Machine-learning estimates, not calculations

Q: What does ML-predicted r2SCAN+rVV10 give for the Co₂FeAl(111)/tellurium dioxide (110) interface (remark: this method failed a lab check: work of separation)?
A: The interfacial work of separation is 2.66 J/m^2.

Q: What does ML-predicted r2SCAN+rVV10 give for the Ni₃Sn₄(100)/HfRu(100) interface?
A: The interfacial work of separation is 4.18 J/m^2.

Q: What does ML-predicted r2SCAN+rVV10 give for the thorium mononitride (111)/tetragonal zirconia(101) interface (remark: this method failed a lab check: work of separation)?
A: The interfacial work of separation is 2.39 J/m^2.

Task: estimate the ML-predicted r2SCAN+rVV10 result for P63/mmc NiSb(10-11) on Fm-3m GeTe(111) (remark: this method failed a lab check: work of separation).
Answer: interfacial work of separation 1.41 J/m^2

Q: What does ML-predicted r2SCAN+rVV10 give for the VNi₃(001)/strontium sulfide (100) interface (remark: this method failed a lab check: work of separation)?
A: The interfacial work of separation is 1.24 J/m^2.

Task: estimate the ML-predicted r2SCAN+rVV10 result for P212121 BaSiO3(001) on Pnma BaCO3(100).
Answer: interfacial work of separation 0.66 J/m^2

Task: estimate the ML-predicted r2SCAN+rVV10 result for the tantalum nitride (112̄0) [P6̄2m]/tetragonal zirconia(001) interface (remark: this method failed a lab check: work of separation).
Answer: interfacial work of separation 0.64 J/m^2

Q: What does ML-predicted r2SCAN+rVV10 give for P63/mmc Tm(0001) on P4/mmm TiAlN2(001) [rock salt (100)]?
A: The interfacial work of separation is 2.8 J/m^2.

Q: What does ML-predicted r2SCAN+rVV10 give for the KNdS₂(101̄4)/zinc telluride (110) interface?
A: The interfacial work of separation is 0.37 J/m^2.

Q: What does ML-predicted r2SCAN+rVV10 give for the Ba₄Sb₂O(001)/lanthanum stannate (100) interface?
A: The interfacial work of separation is 2.57 J/m^2.

Task: estimate the ML-predicted r2SCAN+rVV10 result for the Y₄C₅(010)/MgAu(110) interface.
Answer: interfacial work of separation 1.82 J/m^2

Task: estimate the ML-predicted r2SCAN+rVV10 result for P-3m1 Zr5Te6(11-20) on Pm-3m TmAu(110).
Answer: interfacial work of separation 1.72 J/m^2

Task: estimate the ML-predicted r2SCAN+rVV10 result for the lithium(110)/lithium aluminate (100) interface (remark: this method failed a lab check: a work of adhesion's change between two substrates).
Answer: interfacial work of separation 0.48 J/m^2

Task: estimate the ML-predicted r2SCAN+rVV10 result for the Pd₇Se₂(001)/manganese selenide (100) interface (remark: this method failed a lab check: work of separation).
Answer: interfacial work of separation 1.46 J/m^2

Q: What does ML-predicted r2SCAN+rVV10 give for the barium molybdate (001)/rhombohedral lanthanum aluminate (011̄2) interface?
A: The interfacial work of separation is 1.01 J/m^2.

Q: What does ML-predicted r2SCAN+rVV10 give for Fm-3m BaSe(100) on I-4 ZnGa2S4(100)?
A: The interfacial work of separation is 0.25 J/m^2.

Task: estimate the ML-predicted r2SCAN+rVV10 result for the ZrRh₃(111)/AlInN₂(010) [wurtzite (10-10)] interface (remark: this method failed a lab check: work of separation).
Answer: interfacial work of separation 2.87 J/m^2

Q: What does ML-predicted r2SCAN+rVV10 give for the nickel(II) sulfide (022̄1)/tin(IV) fluoride (001) interface (remark: this method failed a lab check: work of separation)?
A: The interfacial work of separation is 0.24 J/m^2.

Q: What does ML-predicted r2SCAN+rVV10 give for P63/mcm Hf5Si3(10-10) on Pm-3m TiTc(110)?
A: The interfacial work of separation is 5.1 J/m^2.

Q: What does ML-predicted r2SCAN+rVV10 give for the FeNi(100)/beryllium telluride (110) interface (remark: this method failed a lab check: work of separation)?
A: The interfacial work of separation is 1.48 J/m^2.

Q: What does ML-predicted r2SCAN+rVV10 give for the scandium fluoride (110)/sodium bromide (100) interface?
A: The interfacial work of separation is 0.4 J/m^2.

Task: estimate the ML-predicted r2SCAN+rVV10 result for the silver subfluoride (011̄1)/YPt₃(110) interface.
Answer: interfacial work of separation 2.18 J/m^2

Task: estimate the ML-predicted r2SCAN+rVV10 result for the LaRh₂(100)/barium tungstate (001) interface (remark: this method failed a lab check: work of separation).
Answer: interfacial work of separation 1.01 J/m^2

Task: estimate the ML-predicted r2SCAN+rVV10 result for the Co₂MnAl(111)/molybdenum diselenide (0001) interface (remark: this method failed a lab check: work of separation).
Answer: interfacial work of separation 1.41 J/m^2

Task: estimate the ML-predicted r2SCAN+rVV10 result for the molybdenum monoboride (001)/V₃S(100) interface.
Answer: interfacial work of separation 3.75 J/m^2

Q: What does ML-predicted r2SCAN+rVV10 give for the magnesium bromide (0001)/RbAgO(110) interface?
A: The interfacial work of separation is 0.25 J/m^2.

Task: estimate the ML-predicted r2SCAN+rVV10 result for the chrome carbide (001)/AlB2-type yttrium disilicide (101̄1) interface.
Answer: interfacial work of separation 3.36 J/m^2

Task: estimate the ML-predicted r2SCAN+rVV10 result for Cmcm TaB(111) on I-42d CaGeN2(100) (remark: this method failed a lab check: work of separation).
Answer: interfacial work of separation 3.57 J/m^2

Q: What does ML-predicted r2SCAN+rVV10 give for the Ni₂In₃(0001)/Ag₂SiS₃(101̄) interface (remark: this method failed a lab check: work of separation)?
A: The interfacial work of separation is 0.72 J/m^2.

Q: What does ML-predicted r2SCAN+rVV10 give for the Zr₂InN(0001)/NdPt₂(111) interface?
A: The interfacial work of separation is 3.51 J/m^2.

Q: What does ML-predicted r2SCAN+rVV10 give for C2/m Nb6C5(11-1) on P63/mcm Y5Si3(10-10)?
A: The interfacial work of separation is 3.49 J/m^2.

Q: What does ML-predicted r2SCAN+rVV10 give for the zirconium monosulfide (001)/Ba₂ZrO₄(001) interface (remark: this method failed a lab check: work of separation)?
A: The interfacial work of separation is 0.43 J/m^2.